Estimates for ideal, clean interfaces

Q: What does estimated r2SCAN+rVV10 give for Fm-3m cadmium fluoride (111)/R-3m KNdS2 (0001)?
A: The work of separation is 0.4 J/m².

Task: estimate the estimated r2SCAN+rVV10 result for Fm-3m tantalum nitride (100)/Fd-3m LiGa (111).
Answer: work of separation 1.6 J/m²

Task: estimate the estimated r2SCAN+rVV10 result for Fd-3m cobalt(II,III) oxide (111)/P63/mmc potassium phosphide (0001).
Answer: work of separation 1.9 J/m²

Task: estimate the estimated r2SCAN+rVV10 result for I4/mcm Ta2Ni (110)/Fm-3m palladium (111).
Answer: work of separation 5.6 J/m²

Q: What does estimated r2SCAN+rVV10 give for Fm-3m Li3Sb(100) on Pnma GeSe(100)?
A: The work of separation is 0.7 J/m².

Q: What does estimated r2SCAN+rVV10 give for I4/mcm Nb5Si3(100) on Cmcm VB(111)?
A: The work of separation is 4.5 J/m².

Q: What does estimated r2SCAN+rVV10 give for Pm-3m PaIr3 (111)/R-3m B13C2 (0001)?
A: The work of separation is 5.4 J/m².

Q: What does estimated r2SCAN+rVV10 give for Pm-3m YAg (110)/Imma barium metaplumbate (001) (remark: this method failed a lab check: work of separation)?
A: The work of separation is 4.8 J/m².

Q: What does estimated r2SCAN+rVV10 give for P-3m1 praseodymium oxysulfide (0001)/Fm-3m lithium telluride (111)?
A: The work of separation is 0.6 J/m².

Task: estimate the estimated r2SCAN+rVV10 result for Im-3m Li(100) on Fd-3m C(100) (remark: this method failed a lab check: work of separation).
Answer: work of separation 3.4 J/m²

Task: estimate the estimated r2SCAN+rVV10 result for C2/m titanium monoxide (20-1)/Fmmm Rb2P3 (111) (remark: this method failed a lab check: work of separation).
Answer: work of separation 1.3 J/m²

Task: estimate the estimated r2SCAN+rVV10 result for Pmmn Cu3Sn (100)/Pm-3m TiIr3 (111).
Answer: work of separation 3.9 J/m²

Q: What does estimated r2SCAN+rVV10 give for Fm-3m nickel (111)/R-3m boron (10-11) (remark: this method failed a lab check: work of separation)?
A: The work of separation is 4.4 J/m².

Task: estimate the estimated r2SCAN+rVV10 result for P42/mnm iridium oxide (101)/I41/a barium molybdate (101) (remark: this method failed a lab check: work of separation).
Answer: work of separation 1.1 J/m²

Task: estimate the estimated r2SCAN+rVV10 result for I4/mcm Mo5Si3(110) on I4/mcm Fe2B(101).
Answer: work of separation 4.6 J/m²

Task: estimate the estimated r2SCAN+rVV10 result for Fm-3m magnesium sulfide (100)/I41/a CaZnF4 (101).
Answer: work of separation 0.9 J/m²